ML estimates for real and hypothetical materials

CaGeSb4As4S15 (P-3m1) by ML-r²SCAN+rVV10 -> vibrational free energy F_vib at T = 1000 K -396 meV atom⁻¹
ordered W0.875Mo0.125S2 (P-6m2, no. 187) by ML-r²SCAN+rVV10 -> vibrational free energy F_vib at T = 1000 K -260 meV atom⁻¹
YBi(AsO4)2 (I-4m2, no. 119) by ML-r2SCAN meta-GGA -> vibrational free energy F_vib at T = 1000 K -228 meV atom⁻¹
NaLu2AgPd12O16 (Pbam, no. 55) by ML-r2SCAN meta-GGA -> vibrational free energy F_vib at T = 1000 K -246 meV atom⁻¹
SrZnAsCl (P1, no. 1) by ML-r2SCAN meta-GGA -> vibrational free energy F_vib at T = 1000 K -445 meV atom⁻¹
Gd7Nb2BS3O13 (P212121, no. 19) by ML-r2SCAN meta-GGA -> vibrational free energy F_vib at T = 1000 K -256 meV atom⁻¹
NiSn(BO3)2 (R-3, no. 148) by ML-r²SCAN+U -> vibrational free energy F_vib at T = 1000 K -111 meV atom⁻¹
CaZrO2S (P4mm) by ML-r2SCAN meta-GGA -> vibrational free energy F_vib at T = 1000 K -255 meV atom⁻¹
HfMo2O8 (C2/c, no. 15) by ML-r2SCAN meta-GGA -> vibrational free energy F_vib at T = 1000 K -205 meV atom⁻¹
HfSnS4 (P2/m, no. 10) by ML-r²SCAN+rVV10 -> vibrational free energy F_vib at T = 1000 K -364 meV atom⁻¹
Y2MnO4(PO4) (I-4m2, no. 119) by ML-r²SCAN+U -> vibrational free energy F_vib at T = 1000 K -183 meV atom⁻¹
AlLaCuTe2Se (Cmcm) by ML-r²SCAN+rVV10 -> vibrational free energy F_vib at T = 1000 K -468 meV atom⁻¹
Cs2Se (Pnma, no. 62) by ML-r²SCAN+rVV10 -> vibrational free energy F_vib at T = 1000 K -639 meV atom⁻¹
MnTiVSe4 (Cm, no. 8) by ML-r2SCAN meta-GGA -> vibrational free energy F_vib at T = 1000 K -396 meV atom⁻¹
HfSnO4 (P-62m, no. 189) by ML-r²SCAN+rVV10 -> vibrational free energy F_vib at T = 1000 K -205 meV atom⁻¹
Sn2(BF4)F3 (P213, no. 198) by ML-r2SCAN meta-GGA -> vibrational free energy F_vib at T = 1000 K -326 meV atom⁻¹
BaSc2Te4 (Cmcm, no. 63) by ML-r²SCAN+rVV10 -> vibrational free energy F_vib at T = 1000 K -498 meV atom⁻¹
CaRuOF4 (Pbcm) by ML-r2SCAN meta-GGA -> vibrational free energy F_vib at T = 1000 K -261 meV atom⁻¹
Gd3MnAlS7 (P63, no. 173) by ML-r2SCAN meta-GGA -> vibrational free energy F_vib at T = 1000 K -356 meV atom⁻¹
K2Pb3(TeO3)3F2 (P63/mmc) by ML-r²SCAN+rVV10 -> vibrational free energy F_vib at T = 1000 K -359 meV atom⁻¹
Gd2OS2 (P21/c) by ML-r2SCAN meta-GGA -> vibrational free energy F_vib at T = 1000 K -342 meV atom⁻¹
Sr2SnO4 (Pbam, no. 55) by ML-r2SCAN meta-GGA -> vibrational free energy F_vib at T = 1000 K -260 meV atom⁻¹
BeCu2SiS4 (R3m) by ML-r²SCAN+rVV10 -> vibrational free energy F_vib at T = 1000 K -283 meV atom⁻¹
HfP2O6 (Pa-3, no. 205) by ML-r2SCAN meta-GGA -> vibrational free energy F_vib at T = 1000 K -166 meV atom⁻¹
AgBiCa2F8 (I422, no. 97) by ML-r2SCAN meta-GGA -> vibrational free energy F_vib at T = 1000 K -334 meV atom⁻¹
Tb3Ho2As5Se5 (Pmc21, no. 26) by ML-r2SCAN meta-GGA -> vibrational free energy F_vib at T = 1000 K -443 meV atom⁻¹
Rb2Si3O7 (P63/mmc, no. 194) by ML-r2SCAN meta-GGA -> vibrational free energy F_vib at T = 1000 K -175 meV atom⁻¹
Ga2Se5 (C2/m, no. 12) by ML-r²SCAN+rVV10 -> vibrational free energy F_vib at T = 1000 K -442 meV atom⁻¹
CoP2S6 (R3, no. 146) by ML-r²SCAN+rVV10 -> vibrational free energy F_vib at T = 1000 K -286 meV atom⁻¹
AgTmSnSe4 (I-4) by ML-r²SCAN+rVV10 -> vibrational free energy F_vib at T = 1000 K -491 meV atom⁻¹
La2ZnZrO6 (R-3) by ML-r²SCAN+U -> vibrational free energy F_vib at T = 1000 K -281 meV atom⁻¹
La3BS6 (Cmc21) by ML-r2SCAN meta-GGA -> vibrational free energy F_vib at T = 1000 K -345 meV atom⁻¹